orthorhombic Cu₂TaNaB₆S₁₃ (010) (space group Ama2, #40) by ML-r²SCAN+rVV10 → ionization energy 5.27 eV
Rb2VTe2S (space group P-1), (011) surface by ML-r²SCAN+rVV10 → ionization energy 3.85 eV
cubic ZrAs₂O₇ (100) (space group Pa-3, #205) by ML-DFT-r2SCAN → ionization energy 8.61 eV
rhombohedral Al₄ZnN₄S (11-20) (space group R3m, #160) by ML-DFT-r2SCAN → ionization energy 5.64 eV
orthorhombic GaYN₂ (010) (space group Pmc2₁, #26) by ML-DFT-r2SCAN → ionization energy 3.55 eV
ZnAu2GeS4 (space group I-4), (102) surface by ML-DFT-r2SCAN → ionization energy 5.71 eV
rhombohedral MgBrF (0001) (space group R-3m, #166) by ML-r²SCAN+rVV10 → ionization energy 7.61 eV
rhombohedral Al₁₁KO₁₆F₂ (10-14) (space group R-3m, #166) by ML-DFT-r2SCAN → ionization energy 5.99 eV